Estimated by a model fitted to DFT

- tetragonal Pd₄S(001)/HfO₂(010) [Pbca]: ML-r2SCAN+rVV10 (remark: this method failed a lab check: work of separation) work of separation 1.7 J/m²
- Fm-3m NiSi2(111) on R-3m PtCoO2(0001): ML-r2SCAN+rVV10 work of separation 5.5 J/m²
- I-43d Y2C3(110) on P-6m2 WC(10-10): ML-r2SCAN+rVV10 work of separation 3.2 J/m²
- Pm-3m MgAg(111) on R3m MoS2(0001): ML-r2SCAN+rVV10 (remark: this method failed a lab check: work of separation) work of separation 0.9 J/m²
- Zn(0001) on N-ended Ta2N(0001) (ε-Fe2N structure): ML-r2SCAN+rVV10 (remark: this method has passed no lab check, and failed one on pairs that react) work of separation 1 J/m²
- cubic VH₂(111)/rhombohedral Sb(0001): ML-r2SCAN+rVV10 work of separation 0.6 J/m²
- cubic MgSe(100)/cubic ZnS(110): ML-r2SCAN+rVV10 work of separation 0.3 J/m²
- B2 YAg(110)/bcc K(111): ML-r2SCAN+rVV10 work of separation 0.7 J/m²
- P4/mmm NbRu(101) on Fm-3m Ag(111): ML-r2SCAN+rVV10 work of separation 2.9 J/m²
- bcc Li(110)/B₂₇-TiB(001): ML-r2SCAN+rVV10 work of separation 2.6 J/m²
- trigonal GaAsO₄(0001)/cubic SrCl₂(111): ML-r2SCAN+rVV10 work of separation 1 J/m²
- I4/mmm Pt2Si(100) on Cmcm ZrGe2(010): ML-r2SCAN+rVV10 work of separation 3.1 J/m²